Calculated results with some random noise added

monoclinic ZrO2, La replacing a Zr atom paired with a H_i interstitial / approximate HSE06 / energy of the 0/-2 transition above the valence band top: 3.78 eV
β-Ga2O3, Li on the Ga sublattice as a nearest neighbour of substitutional Cl on the O site / approximate HSE06 (remark: the host may rearrange around Cl_O–Li_Ga(+2)) / thermodynamic charge transition level (+2/+1) from the valence band: 0.45 eV
4H-SiC, B_Si substitution paired with a Cl atom occupying a C site / approximate HSE06 / transition level for +2/+1 relative to the VBM: 2.79 eV
α-quartz SiO2, Mg occupying one Si site with the C_Si substitutional defect as its nearest neighbour / approximate HSE06 (remark: the host may rearrange around C_Si–Mg_Si(+1); C_Si–Mg_Si can rearrange into a lower defect) / thermodynamic +1/0 level above the valence band: 1.62 eV
rutile SnO2, N on O's site next to N on O's site / approximate HSE06 / transition level above valence band (+3/+2): 1.62 eV
wurtzite GaN, As_N-Ga_i complex / approximate HSE06 / location of ε(+3/+1) above the valence band edge: 1.98 eV
α-Al2O3, C-on-Al substitution in the first coordination shell of substitutional Zr on the Al site / approximate HSE06 (remark: C_Al–Zr_Al(-3) has rearranged away from the named sites; the host may rearrange around C_Al–Zr_Al(-3); C_Al–Zr_Al(-4) has rearranged away from the named sites; the host may rearrange around C_Al–Zr_Al(-4)) / transition level for -3/-4 relative to the VBM: 6.26 eV
β-Si3N4, Mg_Si-Ti_Si complex / approximate HSE06 / ε(-1/-2) − E_V: 1.63 eV
monoclinic HfO2, complex of a F_O substitution and In on the Hf site / approximate HSE06 / transition level above valence band (0/-2): 4.87 eV
Si2N2O (Cmc21), B_Si substitutional defect with Al on the Si sublattice as its nearest neighbour / approximate HSE06 / transition level above valence band (+1/0): -0.01 eV
wurtzite ZnO, Ag_Zn-Li_Zn pair / approximate HSE06 / -1/-2 ionization level above the VBM: 1.88 eV
diamond (C), oxygen atom occupying a carbon site / approximate HSE06 / transition level above valence band (+1/0): 2.14 eV